Surrogate-model predictions

compound  space group  case  functional  migration barrier [eV]
GaAs  F-43m  Ni migration by the interstitial mechanism, zinc-blende, charge +2  surrogate DFT (r2SCAN)  0.59
nickel monosilicide (NiSi)  Pnma  iodine–vacancy pair moving on the silicon sublattice, orthorhombic  ML-estimated DFT (r2SCAN)  1.82
silicon (Si)  -  palladium hopping between interstitial positions, q=+2  ML-estimated DFT (r2SCAN)  0.68
zirconium nitride (ZrN)  Fm3̄m  niobium–vacancy pair moving on the nitrogen sublattice, rock-salt  surrogate DFT (r2SCAN)  3.95
gallium phosphide (GaP)  -  tantalum–vacancy pair moving on the gallium sublattice, q=-1  ML-predicted DFT (r2SCAN)  2.17
beryllium oxide (BeO)  P6₃mc  arsenic–vacancy pair moving on the oxygen sublattice, wurtzite, q=+1  ML-DFT (r2SCAN)  3.67
cadmium telluride (CdTe)  -  antimony hopping between interstitial positions, q=-1  ML-hybrid DFT (HSE06)  0.66
cobalt disilicide (CoSi₂)  Fm3̄m  niobium–vacancy pair moving on the silicon sublattice, fluorite-type  ML-predicted DFT (r2SCAN)  2.02
alumina (Al₂O₃)  R3̄c  chromium hopping between interstitial positions, corundum, q=+1  estimated DFT (r2SCAN)  3.22
zirconia (ZrO₂)  P4₂/nmc  potassium hopping between interstitial positions, tetragonal, q=+1  ML-hybrid DFT (HSE06)  1.46
tantalum carbide (TaC)  Fm3̄m  tin–vacancy pair moving on the carbon sublattice, rock-salt  ML-predicted DFT (r2SCAN)  4.78
YF3  Pnma  Au migration by the interstitial mechanism, orthorhombic, charge -1  surrogate DFT (r2SCAN)  0.93